Task: estimate the ML-r²SCAN+rVV10 result for a film of tetragonal InGaSb2(100) [zincblende (110)] on hexagonal Hf5Ge3(10-10).
Answer: shortest nearest-neighbor distance across the interface 2.67 angstrom

Task: estimate the ML-r²SCAN+rVV10 result for R-3m LiCoO2(10-14) on C2/c Y2GeO5(10-1).
Answer: shortest nearest-neighbor distance across the interface 1.86 angstrom

Task: estimate the ML-r²SCAN+rVV10 result for Pmmn RuB2(001) on P42/mnm MgF2(100).
Answer: shortest nearest-neighbor distance across the interface 2.24 angstrom

Task: estimate the ML-r²SCAN+rVV10 result for a film of SiO2(101) (P4_12_12) on orthorhombic AgCu2PS4(010).
Answer: shortest nearest-neighbor distance across the interface 1.85 angstrom

Q: What does ML-r²SCAN+rVV10 give for Pnnm CuSe2(010) on Cmc21 Zn2PN3(100)?
A: The shortest nearest-neighbor distance across the interface is 2.59 angstrom.

Task: estimate the ML-r²SCAN+rVV10 result for Fm-3m PtSn2(111) on Pc Ag2ZnSiS4(010).
Answer: shortest nearest-neighbor distance across the interface 2.52 angstrom

Q: What does ML-r²SCAN+rVV10 give for a film of tetragonal HgCdTe2(100) [zincblende (110)] on hexagonal MoTe2(0001)?
A: The shortest nearest-neighbor distance across the interface is 3.71 angstrom.

Q: What does ML-r²SCAN+rVV10 give for a film of tetragonal In(110) on orthorhombic SrSi6N8(010)?
A: The shortest nearest-neighbor distance across the interface is 2.23 angstrom.

Task: estimate the ML-r²SCAN+rVV10 result for a film of cubic GeTe(100) on rhombohedral LaAlO3(0001).
Answer: shortest nearest-neighbor distance across the interface 1.92 angstrom

Q: What does ML-r²SCAN+rVV10 give for a film of cubic SrMg(110) on cubic LaAlO3(110)?
A: The shortest nearest-neighbor distance across the interface is 2.05 angstrom.

Task: estimate the ML-r²SCAN+rVV10 result for a film of cubic SiC2N4(110) on orthorhombic YCrO3(001).
Answer: shortest nearest-neighbor distance across the interface 1.69 angstrom

Q: What does ML-r²SCAN+rVV10 give for a film of cubic BaSe(100) on orthorhombic Gd3NbO7(010)?
A: The shortest nearest-neighbor distance across the interface is 2.51 angstrom.

Task: estimate the ML-r²SCAN+rVV10 result for a film of hexagonal PbI2(0001) [4H polytype] on hexagonal CrSi2(10-10).
Answer: shortest nearest-neighbor distance across the interface 2.79 angstrom

Q: What does ML-r²SCAN+rVV10 give for a film of hexagonal TiB2(0001) on cubic ScNiSb(110)?
A: The shortest nearest-neighbor distance across the interface is 2.35 angstrom.

Q: What does ML-r²SCAN+rVV10 give for a film of cubic SrTe(100) on cubic Mo(100), fit 4?
A: The shortest nearest-neighbor distance across the interface is 2.88 angstrom.

Q: What does ML-r²SCAN+rVV10 give for a film of rhombohedral LaCuO2(01-12) on cubic AlAs(110)?
A: The shortest nearest-neighbor distance across the interface is 1.78 angstrom.